Estimated by a model fitted to DFT

alpha-quartz silicon dioxide, Si vacancy complexed with Na in an interstitial position by surrogate HSE06 hybrid DFT → binding energy Eb for V_{Si}′ + Naᵢ• → (V_{Si}-Naᵢ)× (> 0 is attractive) 2.47 eV
rutile germania, Nb at the Ge position complexed with Mn in an interstitial position by ML-HSE06 hybrid DFT → binding energy Eb for Nb_{Ge}• + Mnᵢ• → (Nb_{Ge}-Mnᵢ)•• (> 0 is attractive) 0.04 eV
aluminum nitride, B at the Al position complexed with La at the Al position by surrogate HSE06 hybrid DFT → binding energy Eb for neutral defects (> 0 is attractive) 0.59 eV
silicon, substitutional I atom complexed with a substitutional Pd atom by ML-predicted HSE06 hybrid DFT → binding energy Eb for Fermi energy at the valence band edge (> 0 is attractive) 0.73 eV
ordered Hf₀.₅Zr₀.₅O₂ (space group Pc), Ca at the Hf position complexed with Y at the Hf position, chemically ordered alloy by ML-HSE06 hybrid DFT → binding energy Eb for neutral defects (> 0 is attractive) 0.61 eV
θ-aluminum oxide, Ge at the Al position complexed with Li in an interstitial position by surrogate HSE06 hybrid DFT → binding energy Eb for neutral defects (> 0 is attractive) 2.75 eV
gallium(III) nitride, Be in an interstitial position complexed with Be in an interstitial position by ML-predicted HSE06 hybrid DFT → binding energy Eb for Beᵢ•• + Beᵢ•• + 3 e⁻ → (Beᵢ-Beᵢ)• (> 0 is attractive) -0.05 eV
ceria (CeO2) (space group Fm-3m), Y on Ce's site next to a vacancy of O by estimated HSE06 hybrid DFT → binding energy Eb for Y_{Ce}′ + V_{O}• → (Y_{Ce}-V_{O})× (> 0 is attractive) 0.5 eV
4H-silicon carbide, Cr at the C position complexed with a Si interstitial by surrogate HSE06 hybrid DFT → binding energy Eb for neutral defects (> 0 is attractive) 1.86 eV
wurtzite ZnO (space group P63mc), Cu on Zn's site next to Sc on Zn's site by surrogate HSE06 hybrid DFT → binding energy Eb for neutral defects (> 0 is attractive) 0.4 eV
sinoite (disilicon dinitride oxide), F at the N position complexed with La at the Si position by estimated HSE06 hybrid DFT → binding energy Eb for neutral defects (> 0 is attractive) 3.47 eV
β-Si3N4 (space group P63/m), Hf on Si's site next to S on N's site by ML-predicted HSE06 hybrid DFT → binding energy Eb for Hf_{Si}′ + S_{N}′ → (Hf_{Si}-S_{N})′′ (> 0 is attractive) 0.69 eV